Estimated by a model fitted to DFT

orthorhombic VB(001) on an orthorhombic TaNi3(010) substrate | ML-predicted r2SCAN+rVV10 | work of separation (WoS): 5.78 J m-2
η′-Cu6Sn5(001) on an orthorhombic Co2Si(100) substrate | ML-predicted r2SCAN+rVV10 | work of separation (WoS): 3.38 J m-2
P6/mmm ScB2(11-20) on I4/mmm TiAl3(112) | ML-predicted r2SCAN+rVV10 | work of separation (WoS): 3.42 J m-2
I4/mcm Ni2B(211) on I41/amd WB(001) | ML-predicted r2SCAN+rVV10 | work of separation (WoS): 4.52 J m-2
cubic LaMg2(111) on an orthorhombic SrGd2O4(100) substrate | ML-predicted r2SCAN+rVV10 (remark: this method failed a lab check: work of separation) | work of separation (WoS): 1.09 J m-2
D03 LaMg3(110) on a cubic AlP(110) substrate | ML-predicted r2SCAN+rVV10 (remark: this method failed a lab check: work of separation) | work of separation (WoS): 1.69 J m-2
zircon-structured HfSiO4(100) with a Pb(111) overlayer | ML-predicted r2SCAN+rVV10 (remark: this method failed a lab check: a work of adhesion's change between two substrates) | interfacial cleavage energy: 0.39 J m-2
orthorhombic VB(010) on a rutile RuO2(110) substrate | ML-predicted r2SCAN+rVV10 | work of separation (WoS): 4.45 J m-2
R-3m Y2C(0001) on Fm-3m Al(111) | ML-predicted r2SCAN+rVV10 | work of separation (WoS): 2.43 J m-2
cubic CuCl(100) on an orthorhombic Sb2S3(100) substrate | ML-predicted r2SCAN+rVV10 | work of separation (WoS): 0.45 J m-2
C-terminated antiperovskite-structured Ti3AlC(001) with a Bi(0001) overlayer | ML-predicted r2SCAN+rVV10 (remark: this method has passed no lab check, and failed one on pairs that react) | interfacial cleavage energy: 1.59 J m-2
hexagonal MoSe2(0001) on a hexagonal Na3As(0001) substrate | ML-predicted r2SCAN+rVV10 | work of separation (WoS): 0.4 J m-2
hexagonal Ti(0001) on a zinc-blende ZnTe(100) substrate | ML-predicted r2SCAN+rVV10 (remark: this method failed a lab check: work of separation) | work of separation (WoS): 2.15 J m-2
orthorhombic CuTe(001) on a tetragonal Ag2BaGeS4(110) substrate | ML-predicted r2SCAN+rVV10 (remark: this method failed a lab check: work of separation) | work of separation (WoS): 0.46 J m-2
I4/m Zr5Te4(110) on Fm-3m MnSe(100) | ML-predicted r2SCAN+rVV10 (remark: this method failed a lab check: work of separation) | work of separation (WoS): 0.92 J m-2
cubic ZrRu(111) on a rhombohedral MoB2(10-14) substrate | ML-predicted r2SCAN+rVV10 | work of separation (WoS): 4.05 J m-2
MAX-phase Zr2InN(0001) on a hexagonal CdSe(10-10) substrate | ML-predicted r2SCAN+rVV10 (remark: this method failed a lab check: work of separation) | work of separation (WoS): 2.11 J m-2
antifluorite-structured Li2O(110) with an Ag(001) overlayer | ML-predicted r2SCAN+rVV10 (remark: this method failed a lab check: a work of adhesion's change between two substrates) | interfacial cleavage energy: 0.81 J m-2
tetragonal SrGa4(112) on a cubic NbN(100) substrate | ML-predicted r2SCAN+rVV10 | work of separation (WoS): 1.48 J m-2
cubic LuS(100) on a cubic ZnGa2O4(100) substrate | ML-predicted r2SCAN+rVV10 (remark: this method failed a lab check: work of separation) | work of separation (WoS): 2.78 J m-2
cubic YbHg(100) on an orthorhombic Pd3B(001) substrate | ML-predicted r2SCAN+rVV10 | work of separation (WoS): 3.04 J m-2
Pnma IrSi(010) on P63mc InN(11-20) | ML-predicted r2SCAN+rVV10 (remark: this method failed a lab check: work of separation) | work of separation (WoS): 3.74 J m-2
body-centered tetragonal In(001) on a cubic Si(111) substrate | ML-predicted r2SCAN+rVV10 (remark: this method failed a lab check: work of separation) | work of separation (WoS): 1.79 J m-2
R-3c ScBO3(10-14) on P2/c MgWO4(110) | ML-predicted r2SCAN+rVV10 | work of separation (WoS): 1.68 J m-2
orthorhombic FeB(210) on a cubic RuAl(110) substrate | ML-predicted r2SCAN+rVV10 | work of separation (WoS): 3.94 J m-2
tetragonal MgH2(100) on a tetragonal BaHfN2(001) substrate | ML-predicted r2SCAN+rVV10 | work of separation (WoS): 0.59 J m-2
P63/mmc Ti(10-11) on P6322 Ni3N(0001) | ML-predicted r2SCAN+rVV10 | work of separation (WoS): 6.8 J m-2
orthorhombic Ag3Sn(001) on a tetragonal ZrH2(101) substrate | ML-predicted r2SCAN+rVV10 | work of separation (WoS): 1.56 J m-2
rhombohedral NdAlO3(0001) on a TiO2(101) [P42/mnm] substrate | ML-predicted r2SCAN+rVV10 | work of separation (WoS): 1.97 J m-2
Pm-3n Mo3Si(111) on Fm-3m K2Te(111) | ML-predicted r2SCAN+rVV10 (remark: this method failed a lab check: work of separation) | work of separation (WoS): 0.81 J m-2
tetragonal ZrSiS(001) on a cubic Cu3TaS4(100) substrate | ML-predicted r2SCAN+rVV10 (remark: this method failed a lab check: work of separation) | work of separation (WoS): 0.57 J m-2
M′-fergusonite-structured YTaO4(−111) with a Sc(0001) overlayer | ML-predicted r2SCAN+rVV10 (remark: this method failed a lab check: a work of adhesion's change between two substrates) | interfacial cleavage energy: 2.15 J m-2